Machine-learning estimates, not calculations

Within ML-predicted HSE06, the S-on-C substitution immediately neighbouring Be on the C sublattice in 4H-SiC is found to have a binding energy (Fermi level at the conduction band's bottom) of 1.07 eV.